Within ML-DFT-r2SCAN, BiZnF5 in C2/c is found to have a hole mass of 1.7 m_e.